Estimated by a model fitted to DFT

compound  space group  case  method  binding energy of the pair in charge state -3 [eV]
monoclinic HfO2  P21/c  Li on Hf's site next to W on Hf's site  estimated HSE06  0.17